{"compound": "Zn0.5Cd0.5S0.1875Se0.5625Te0.25/Hg0.375Mg0.625S on InP(001)", "method": "ML-HSE06 + SOC", "remark": "this method failed a lab check", "Ev(Zn0.5Cd0.5S0.1875Se0.5625Te0.25) - Ev(Hg0.375Mg0.625S) [eV]": 0.94}
{"compound": "Fe4Rh3", "space_group": "I4/mmm", "system": "(116)-oriented surface", "method": "ML-DFT (r2SCAN)", "E_vac − EF [eV]": 4.44}
{"compound": "a-Al0.58Si0.37La0.05OxNy (N/(N+O) = 0.1)", "method": "ML-hybrid DFT (HSE06)", "remark": "a learned potential made the glass", "predicted energy gap including band tails [eV]": 4.74}
{"compound": "Cu3Au(111) on TiO2(101) (rutile structure)", "method": "ML-r2SCAN+rVV10", "remark": "this method failed a lab check", "separation work [J/m2]": 0.91}
{"compound": "Sr6NiN", "space_group": "P-31m", "method": "ML-r2SCAN+rVV10", "plasma energy ħω_p [eV]": 2.13}
{"compound": "thoreaulite (SnTa2O6)", "system": "Al_{O} defect, at the chemical potential limit most favorable to the defect", "method": "ML-r2SCAN with HSE06 band edges", "remark": "further charges may be stable", "midgap formation energy [eV]": 4.20}
{"compound": "TlLaSeS", "space_group": "R3m", "method": "ML-hybrid DFT (HSE06)", "predicted Eg [eV]": 2.42}
{"compound": "La4Y2O9", "space_group": "P21/c", "system": "neutral V_{O} defect, at the O-rich extreme", "method": "ML-hybrid DFT (HSE06)", "formation enthalpy [eV]": 6.37}